Estimates, from a fitted model

For each compound: ML-estimated electrical resistivity [microhm-centimetres]; ML-estimated atomic volume Ω [Å³]
Si$_{4}$MoIr$_{3}$ | 90 13.87
Sr$_{4}$N | 34 40.7
GdPdSi | 110 19.00
AuInSb | 53 23.9
V2AgS4 | 618 17.79
RbEu(FeP)$_{4}$ | 120 17.79
TaRh2 [P63/mmc] | 100 14.81
Tm2Ga4FeGe2 | 67 18.18